{"compound": "CaAl3Zn2Sb9P2", "space_group": "P-3m1", "system": "Zn vacancy (V_Zn)", "method": "ML-HSE06", "remark": "further charges may be stable", "acceptor level (−1/0) above E_v [eV]": 0.03}
{"compound": "YSc3Se6", "space_group": "P21/m", "system": "Br on Se's site", "method": "ML-r2SCAN with HSE06 band edges", "remark": "further charges may be stable", "acceptor level (−1/0) above E_v [eV]": 1.53}
{"compound": "BiRhSe", "space_group": "P213", "system": "F atom occupying a Se lattice site (F_Se)", "method": "ML-HSE06", "remark": "further charges may be stable", "acceptor level (−1/0) above E_v [eV]": 0.74}
{"compound": "Na3AlAs2", "space_group": "P-1", "system": "Al on As's site", "method": "ML-DD-RSH-CAM", "remark": "further charges may be stable", "acceptor level (−1/0) above E_v [eV]": 0.82}
{"compound": "Mg8HgCd3Zn4S16", "space_group": "I-4m2", "system": "Zn vacancy (V_Zn)", "method": "ML-HSE06", "remark": "further charges may be stable", "acceptor level (−1/0) above E_v [eV]": 1.32}
{"compound": "LaAs2", "space_group": "P21/c", "system": "C on As's site", "method": "ML-HSE06", "remark": "further charges may be stable", "acceptor level (−1/0) above E_v [eV]": 0.18}
{"compound": "Al5As3S3", "space_group": "Pmm2", "system": "Mg atom occupying an Al lattice site (Mg_Al)", "method": "ML-r2SCAN with HSE06 band edges", "remark": "further charges may be stable", "acceptor level (−1/0) above E_v [eV]": 0.70}
{"compound": "Ca3Al2P4", "space_group": "C2/c", "system": "Al antisite on the Ca site (Al_Ca)", "method": "ML-HSE06", "remark": "further charges may be stable", "acceptor level (−1/0) above E_v [eV]": 1.60}